Estimated by a model fitted to DFT

| formula | space group | case | functional | result |
|---|---|---|---|---|
| tetragonal OSn | P4/nmm | interstitial Co diffusion, triply positive | ML-predicted HSE06 | migration barrier 0.96 eV |
| BN | F-43m | K–Y defect pair (K_B–Y_B) | ML-estimated HSE06 | binding energy of the complex (energy released on pairing) for Fermi energy at mid-gap 0.61 eV |